Machine-learning estimates, not calculations

We ran ML-estimated r2SCAN+rVV10 on a film of P63/mmc Ti(10-11) on P-4m2 Si3Ge(210) [diamond structure (310)] (remark: this method failed a lab check: work of separation) and found that its work of separation is 3.69 J/m².

We ran ML-estimated r2SCAN+rVV10 on a film of P-6m2 MoP(10-10) on P42/mnm RuO2(101) and found that its work of separation is 2.21 J/m².

When a film of Fd-3m HfMo2(110) on R-3m CdCN2(11-20) is calculated with ML-estimated r2SCAN+rVV10 (remark: this method failed a lab check: work of separation), the work of separation is 2.38 J/m².

When Fe(110) on SnO2-ended BaSnO3(001) (cubic perovskite structure) is calculated with ML-estimated r2SCAN+rVV10 (remark: this method failed a lab check: a work of adhesion's change between two substrates), the work of separation is 2.36 J/m².

We ran ML-estimated r2SCAN+rVV10 on a film of Im-3m Fe(110) on P4/mbm Nb3B2(100) and found that its work of separation is 5.06 J/m².

When a film of I4/mcm TiSb2(112) on P-3m1 Ta2C(0001) is calculated with ML-estimated r2SCAN+rVV10, the work of separation is 3.64 J/m².

We ran ML-estimated r2SCAN+rVV10 on Fm-3m Co2MnSi(111) on I41/amd Sn(101) and found that its work of separation is 3.12 J/m².

We ran ML-estimated r2SCAN+rVV10 on a film of P4/mmm TaRu(110) on R-3 TiNb3O6(10-11) (remark: this method failed a lab check: work of separation) and found that its work of separation is 2.08 J/m².

We ran ML-estimated r2SCAN+rVV10 on a film of P63/mmc Pt2B(10-10) on Pnma MoGe2(100) and found that its work of separation is 3.11 J/m².

When Rh(001) on YAlO3(100) (orthorhombic perovskite structure) is calculated with ML-estimated r2SCAN+rVV10 (remark: this method failed a lab check: a work of adhesion's change between two substrates), the work of separation is 1.64 J/m².

When a film of P21/c As2S3(010) on P4/nmm NdOCl(001) is calculated with ML-estimated r2SCAN+rVV10, the work of separation is 0.24 J/m².

We ran ML-estimated r2SCAN+rVV10 on a film of Pm-3m ScAl3(100) on Fd-3m TiW(100) [bcc (100)] and found that its work of separation is 3.2 J/m².

We ran ML-estimated r2SCAN+rVV10 on a film of Pm-3m SrHg(100) on Fm-3m Co2MnAl(100) and found that its work of separation is 2.63 J/m².

When a film of Im-3m Li(111) on I4/mmm Mn2Au(110) is calculated with ML-estimated r2SCAN+rVV10, the work of separation is 1.91 J/m².

We ran ML-estimated r2SCAN+rVV10 on a film of Pnma TiB(001) on Fm-3m Pt(111) and found that its work of separation is 5.15 J/m².

When a film of P6/mmm YSi2(10-11) on Immm K2PtS2(011) is calculated with ML-estimated r2SCAN+rVV10 (remark: this method failed a lab check: work of separation), the work of separation is 0.42 J/m².

We ran ML-estimated r2SCAN+rVV10 on a film of F-43m BP(110) on Fm-3m Rb2S(110) and found that its work of separation is 0.68 J/m².

When a film of I-42d CuBSe2(101) on P63mc GaN(11-20) is calculated with ML-estimated r2SCAN+rVV10, the work of separation is 1.19 J/m².

When a film of P-3m1 PtSe2(0001) on P-3m1 Li2CeP2(0001) is calculated with ML-estimated r2SCAN+rVV10 (remark: this method failed a lab check: work of separation), the work of separation is 0.49 J/m².

When a film of P-3m1 SiTe2(10-10) on Fm-3m PbTe(100) is calculated with ML-estimated r2SCAN+rVV10 (remark: this method failed a lab check: work of separation), the work of separation is 0.25 J/m².

We ran ML-estimated r2SCAN+rVV10 on a film of Pnma Pt3Ge2(100) on P-1 Bi4O7(010) (remark: this method failed a lab check: work of separation) and found that its work of separation is 1.1 J/m².

We ran ML-estimated r2SCAN+rVV10 on a film of Pm-3m VIr3(100) on Fd-3m HfMo2(100) and found that its work of separation is 6.03 J/m².

We ran ML-estimated r2SCAN+rVV10 on a film of Pm-3n Nb3Au(110) on Im-3m Na(110) and found that its work of separation is 1.4 J/m².

When a film of I4/mmm Bi2O2Te(101) on P-1 Bi4O7(100) is calculated with ML-estimated r2SCAN+rVV10, the work of separation is 0.98 J/m².